Compound, Theory, Barrier height Φ_Bn [eV]
Al (001) in contact with YF3 (001) (β-YF3 structure), ML-r²SCAN+rVV10 with HSE06 band edges, 3.52
Ru(0001) on Si2N2O(010) (sinoite structure), ML-r²SCAN+rVV10 with HSE06 band edges, 4.25
Sb (0001) in contact with PbF2 (110) (fluorite structure), ML-r²SCAN+rVV10 with HSE06 band edges, 2.80
Ti (0001) in contact with HfGeO4 (112) (scheelite structure), ML-r²SCAN+rVV10 with HSE06 band edges, 1.88
Pt (001) in contact with HfGeO4 (112) (scheelite structure), ML-r²SCAN+rVV10 with HSE06 band edges, 3.30
Hf(0001) on ZrSiO4(101) (zircon structure), ML-r²SCAN+rVV10 with HSE06 band edges, 1.84
CoAl (110) in contact with Y2Si2O7 (111) (thortveitite structure), ML-r²SCAN+rVV10 with HSE06 band edges, 2.35
Cr (110) in contact with LaOCl (001) (matlockite structure), ML-r²SCAN+rVV10 with HSE06 band edges, 1.39
Cu3Au (111) in contact with LaGaO3 (010) (orthorhombic perovskite structure), ML-r²SCAN+rVV10 with HSE06 band edges, 3.05
Cd (0001) in contact with LaScO3 (001) (orthorhombic perovskite structure), ML-r²SCAN+rVV10 with HSE06 band edges, 2.39
Ni(001) on V2O5(001) (shcherbinaite structure), ML-r²SCAN+rVV10 with HSE06 band edges, 0.47
Ir (111) in contact with Ta2O5 (111) (B-type pentoxide structure), ML-r²SCAN+rVV10 with HSE06 band edges, 1.57
Pt (111) in contact with BaF2 (110) (fluorite structure), ML-r²SCAN+rVV10 with HSE06 band edges, 5.12
Ir(001) on Ga2O3(010) (β-gallia structure), ML-r²SCAN+rVV10 with HSE06 band edges, 1.25
CuZn (110) in contact with Ta2O5 (100) (B-type pentoxide structure), ML-r²SCAN+rVV10 with HSE06 band edges, 0.56
Ir (111) in contact with Al2SiO5 (101) (andalusite structure), ML-r²SCAN+rVV10 with HSE06 band edges, 3.40
Mo(110) on C(110) (diamond structure), ML-r²SCAN+rVV10 with HSE06 band edges, 4.14
Au(001) on TeO2(101) (paratellurite structure), ML-r²SCAN+rVV10 with HSE06 band edges, 1.77
TiN(001) on YPO4(100) (zircon structure), ML-r²SCAN+rVV10 with HSE06 band edges, 2.50
Ag (001) in contact with YAlO3 (100) (orthorhombic perovskite structure), ML-r²SCAN+rVV10 with HSE06 band edges, 3.28
V (110) in contact with Zr-terminated SrZrO3 (010) (orthorhombic perovskite structure), ML-r²SCAN+rVV10 with HSE06 band edges, 1.21
Cr (110) in contact with SrO (110) (rock salt structure), ML-r²SCAN+rVV10 with HSE06 band edges, 0.90
Mg (0001) in contact with ZnWO4 (010) (wolframite structure), ML-r²SCAN+rVV10 with HSE06 band edges, 0.29
Pb (001) in contact with SiO2 (101) (α-cristobalite structure), ML-r²SCAN+rVV10 with HSE06 band edges, 3.37
Pt (001) in contact with KBr (110) (rock salt structure), ML-r²SCAN+rVV10 with HSE06 band edges, 2.65
Ir (001) in contact with NaTaO3 (001) (orthorhombic perovskite structure), ML-r²SCAN+rVV10 with HSE06 band edges, 0.83
Cr (110) in contact with NaF (110) (rock salt structure), ML-r²SCAN+rVV10 with HSE06 band edges, 2.31
V (110) in contact with YTaO4 (−111) (M′-fergusonite structure), ML-r²SCAN+rVV10 with HSE06 band edges, 1.37
Rh(001) on LiGaO2(010) (β-NaFeO2 structure), ML-r²SCAN+rVV10 with HSE06 band edges, 1.86
CuZn (110) in contact with YF3 (111) (β-YF3 structure), ML-r²SCAN+rVV10 with HSE06 band edges, 4.15
CuPd (110) in contact with NaTaO3 (010) (orthorhombic perovskite structure), ML-r²SCAN+rVV10 with HSE06 band edges, 0.79
Li (110) in contact with MgCO3 (10−14) (calcite structure), ML-r²SCAN+rVV10 with HSE06 band edges, 1.38